Machine-learning estimates for known or invented materials (not first-principles results):

We ran ML-r2SCAN+U shifted to the HSE06 gap on Rb4AgVCl8 (Cmmm) and found that its ideal solar conversion efficiency of a 0.5 micron thick PV cell without phonon-assisted absorption is 8.5 %.

We ran ML-r2SCAN+U shifted to the HSE06 gap on SrLaVO4 (I4mm) and found that its ideal solar conversion efficiency of a 0.5 micron thick PV cell without phonon-assisted absorption is 3.4 %.

We ran ML-r2SCAN+rVV10 shifted to the HSE06 gap on InPO4 (Cmcm) and found that its ideal solar conversion efficiency of a 0.5 micron thick PV cell without phonon-assisted absorption is 0.0 %.

When C8H11N3O6Cu (P-1) is calculated with ML-r2SCAN+rVV10 shifted to the HSE06 gap, the ideal solar conversion efficiency of a 0.5 micron thick PV cell without phonon-assisted absorption is 0.1 %.

We ran ML-r2SCAN shifted to the HSE06 gap on Rb2Cs2ThO4 (C2/m) and found that its ideal solar conversion efficiency of a 0.5 micron thick PV cell without phonon-assisted absorption is 1.9 %.

We ran ML-r2SCAN shifted to the HSE06 gap on DyTa7O19 (P-6c2) and found that its ideal solar conversion efficiency of a 0.5 micron thick PV cell without phonon-assisted absorption is 0.0 %.

We ran ML-r2SCAN shifted to the HSE06 gap on Ba5(PO4)3F (P63/m) and found that its ideal solar conversion efficiency of a 0.5 micron thick PV cell without phonon-assisted absorption is 0.0 %.

When Cs3Hg2F7 (Ccce) is calculated with ML-r2SCAN shifted to the HSE06 gap, the ideal solar conversion efficiency of a 0.5 micron thick PV cell without phonon-assisted absorption is 0.0 %.

We ran ML-r2SCAN shifted to the HSE06 gap on Ba9Sr3W4O24 (P-31m) and found that its ideal solar conversion efficiency of a 0.5 micron thick PV cell without phonon-assisted absorption is 0.0 %.

When Ca3Ti3O6(BO3)2 (P63) is calculated with ML-r2SCAN shifted to the HSE06 gap, the ideal solar conversion efficiency of a 0.5 micron thick PV cell without phonon-assisted absorption is 0.0 %.

We ran ML-r2SCAN shifted to the HSE06 gap on SrSb2H14C13O8 (P42/mbc) and found that its ideal solar conversion efficiency of a 0.5 micron thick PV cell without phonon-assisted absorption is 0.0 %.

When PuBrCl6 (C2/c) is calculated with ML-r2SCAN+rVV10 shifted to the HSE06 gap, the ideal solar conversion efficiency of a 0.5 micron thick PV cell without phonon-assisted absorption is 19.3 %.